Estimates, from a fitted model

For each compound: ML-estimated Debye temperature [K]; ML-estimated volume per atom [Å³]; ML-estimated point of fusion [K]; ML-estimated formation enthalpy [eV/atom]
SrCu13, 320, 13.5, 1300, -0.03
Fe0.9Ni0.1Te0.963, 200, 21, 1100, -0.17
Ba0.6Sr0.4Pb3, 130, 32, 980, -0.45
Ru0.02Pt0.98, 240, 15.1, 1900, 0.04
GdTaNb, 180, 22, 1800, -0.01
Sc3Sn0.85Ge0.15S2, 390, 19.9, 2100, -1.69
ScPd2, 290, 16.5, 1700, -0.84
YCo2Mn2C, 390, 13.2, 1500, -0.31